At the ML-r2SCAN, quasi-harmonic to first order level, BaSc6In in Cmc21, orthorhombic shows a mean linear thermal expansion at 300 K by r2SCAN of 12.5 10⁻⁶/K. At the ML-DFT-r2SCAN level, LiCu2PS4 in Pmn21 shows a mean linear thermal expansion at 300 K of 13.9 ppm/K. According to ML-r2SCAN, quasi-harmonic to first order, Sm2BeC2 in I4/mmm has a mean linear thermal expansion at 300 K by r2SCAN of 7.1 10⁻⁶/K. According to ML-r2SCAN, quasi-harmonic to first order, magnesium silicon diphosphide in I-42d, tetragonal has a mean linear thermal expansion at 300 K by r2SCAN of 4.1 10⁻⁶/K.